# Output of a DFT surrogate for real and hypothetical materials (not simulated directly)

CsNaTe (space group P4/nmm), C on Te's site
functional: ML-HSE06
remark: further charges may be stable
acceptor ionization energy (0/-1): 2.64 eV

triclinic In2FeCu2PS8 (space group P1), antisite Cu on the In sublattice
functional: ML-HSE06
remark: further charges may be stable
acceptor ionization energy (0/-1): 0.27 eV

cubic ZnBe3Se4 (space group P-43m), Li-on-Zn substitution
functional: ML-r²SCAN with HSE06 band edges
remark: further charges may be stable
acceptor ionization energy (0/-1): 0.31 eV

CsSc5S8 (space group C2/m), F on S's site
functional: ML-r²SCAN+rVV10 with HSE06 band edges
remark: further charges may be stable
acceptor ionization energy (0/-1): 2.65 eV